Surrogate-model predictions

- tetragonal CoSn2(100) covered by hexagonal PtSb(10-10): estimated r2SCAN+rVV10 work of interfacial separation 1.21 J/m^2
- hexagonal Nb3Se4(10-10) covered by orthorhombic HfSi2(010): estimated r2SCAN+rVV10 work of interfacial separation 1.57 J/m^2
- F-43m InAs(110) on Fddd Sc2Te3(001): estimated r2SCAN+rVV10 work of interfacial separation 0.96 J/m^2
- hexagonal AlB2(0001) covered by hexagonal Zr5Ge3(0001): estimated r2SCAN+rVV10 work of interfacial separation 3.63 J/m^2
- cubic BaSe(100) covered by hexagonal Co(10-10): estimated r2SCAN+rVV10 (remark: this method failed a lab check: work of separation) work of interfacial separation 0.95 J/m^2
- hexagonal Sc5Si3(10-10) covered by hexagonal ZrTe(10-10): estimated r2SCAN+rVV10 work of interfacial separation 1.59 J/m^2
- Fm-3m ScSe(100) on P42/mnm SnO2(100): estimated r2SCAN+rVV10 (remark: this method failed a lab check: work of separation) work of interfacial separation 2.46 J/m^2
- I4/mmm TiAl3(112) on Cmcm YSi(001): estimated r2SCAN+rVV10 work of interfacial separation 1.96 J/m^2
- orthorhombic Ca2Si(100) covered by rhombohedral ZnGeO3(0001): estimated r2SCAN+rVV10 work of interfacial separation 2.41 J/m^2
- cubic Cr3Si(100) covered by cubic Ti3InN(110): estimated r2SCAN+rVV10 work of interfacial separation 4.66 J/m^2
- tetragonal TaBO4(110) covered by monoclinic Nb6C5(11-1): estimated r2SCAN+rVV10 (remark: this method failed a lab check: work of separation) work of interfacial separation 1.75 J/m^2
- tetragonal HfSiO4(101) covered by cubic Cu(100): estimated r2SCAN+rVV10 (remark: this method failed a lab check: work of separation) work of interfacial separation 1.16 J/m^2
- Cmcm Pd3Te2(010) on Pnma BaH2(100): estimated r2SCAN+rVV10 (remark: this method failed a lab check: work of separation) work of interfacial separation 1.47 J/m^2
- HfN(001)–Mg(0001) interface: estimated r2SCAN+rVV10 (remark: this method has passed no lab check, and failed one on pairs that react) work of separation (WoS) 1.41 J/m^2
- orthorhombic MgB4(100) covered by rhombohedral SnSb2Te4(0001): estimated r2SCAN+rVV10 work of interfacial separation 0.52 J/m^2
- orthorhombic Ti2Se(110) covered by hexagonal MgB2(10-10): estimated r2SCAN+rVV10 work of interfacial separation 5.41 J/m^2
- tetragonal CaZnF4(001) covered by tetragonal Hf2Si(101): estimated r2SCAN+rVV10 (remark: this method failed a lab check: work of separation) work of interfacial separation 1.65 J/m^2
- hexagonal MoTe2(0001) covered by rhombohedral CaCN2(11-20): estimated r2SCAN+rVV10 work of interfacial separation 0.35 J/m^2
- hexagonal ZrB2(10-11) covered by cubic Co(100): estimated r2SCAN+rVV10 work of interfacial separation 3.82 J/m^2
- Imm2 Cu2GeTe3(101) on R-3m Bi2Se3(0001): estimated r2SCAN+rVV10 (remark: this method failed a lab check: work of separation) work of interfacial separation 0.44 J/m^2
- hexagonal Zr5Si3(10-10) covered by cubic MgPd(110): estimated r2SCAN+rVV10 work of interfacial separation 3.11 J/m^2
- I4/m Hf5Te4(100) on F-43m TaRuSb(110): estimated r2SCAN+rVV10 (remark: this method failed a lab check: work of separation) work of interfacial separation 1.99 J/m^2
- orthorhombic PdSe2(001) covered by orthorhombic CrB(010): estimated r2SCAN+rVV10 (remark: this method failed a lab check: work of separation) work of interfacial separation 2.16 J/m^2
- trigonal La2O2Se(0001) covered by rhombohedral LiPb(11-20): estimated r2SCAN+rVV10 (remark: this method failed a lab check: work of separation) work of interfacial separation 0.79 J/m^2